Cs3F3I3Sb [R3]
functional: ML-r2SCAN+rVV10 shifted to the HSE06 gap
refractive index at long wavelengths: 1.85

Ga2Sb4O9 [Cc]
functional: ML-r2SCAN+U shifted to the HSE06 gap
refractive index at long wavelengths: 2.08

RbTlTeO4 [P21/m]
functional: ML-r2SCAN shifted to the HSE06 gap
refractive index at long wavelengths: 1.81

Ag3HfS12Sc3Ti2 [P-1]
functional: ML-r2SCAN shifted to the HSE06 gap
refractive index at long wavelengths: 2.98

Ca2CrTeO6 [P21/m]
functional: ML-r2SCAN+U shifted to the HSE06 gap
refractive index at long wavelengths: 2.02

AsBiSe3 [P21/m]
functional: ML-r2SCAN+rVV10 shifted to the HSE06 gap
refractive index at long wavelengths: 4.18

C8H6N2O4 [C2221]
functional: ML-r2SCAN+rVV10 shifted to the HSE06 gap
refractive index at long wavelengths: 1.82

F4InTb [Ccc2]
functional: ML-r2SCAN shifted to the HSE06 gap
refractive index at long wavelengths: 1.81

Co4Ru2O9 [P-3c1]
functional: ML-r2SCAN+U shifted to the HSE06 gap
refractive index at long wavelengths: 3.01

O2Pt2SSe [P21/m]
functional: ML-r2SCAN+rVV10 shifted to the HSE06 gap
refractive index at long wavelengths: 3.07

Mn2O8Ra3 [R-3m]
functional: ML-r2SCAN+U shifted to the HSE06 gap
refractive index at long wavelengths: 2.02

Dy2Mo4O14S [P-1]
functional: ML-r2SCAN shifted to the HSE06 gap
refractive index at long wavelengths: 2.10

Sr2Y2Sc2TiGeO12 [P-1]
functional: ML-r2SCAN shifted to the HSE06 gap
refractive index at long wavelengths: 1.98

Cl6CsLiOs [P312]
functional: ML-r2SCAN+U shifted to the HSE06 gap
refractive index at long wavelengths: 1.84

In2MgP4Si [I-42m]
functional: ML-r2SCAN shifted to the HSE06 gap
refractive index at long wavelengths: 2.88

F2O8PdTiV2 [P21]
functional: ML-r2SCAN shifted to the HSE06 gap
refractive index at long wavelengths: 2.38

CsH3Na2O3 [P21/m]
functional: ML-r2SCAN shifted to the HSE06 gap
refractive index at long wavelengths: 1.571

Br6CoMg2 [P-31m]
functional: ML-r2SCAN+U+rVV10 shifted to the HSE06 gap
refractive index at long wavelengths: 1.87

Ba2Bi2O5 [Pnma]
functional: ML-r2SCAN shifted to the HSE06 gap
refractive index at long wavelengths: 2.09

Rb2Pb(NO3)2Br2 [I41/amd]
functional: ML-r2SCAN shifted to the HSE06 gap + spin-orbit coupling
refractive index at long wavelengths: 1.81

Cu2NbNdO8Ra2 [P4/mmm]
functional: ML-r2SCAN shifted to the HSE06 gap
refractive index at long wavelengths: 2.30

Y2Tm6Mg3In2S18 [P21]
functional: ML-r2SCAN shifted to the HSE06 gap
refractive index at long wavelengths: 2.42

F8K2Zn3 [C2/m]
functional: ML-r2SCAN shifted to the HSE06 gap
refractive index at long wavelengths: 1.414

C12H16HfB2O8 [Imm2]
functional: ML-r2SCAN+rVV10 shifted to the HSE06 gap
refractive index at long wavelengths: 1.69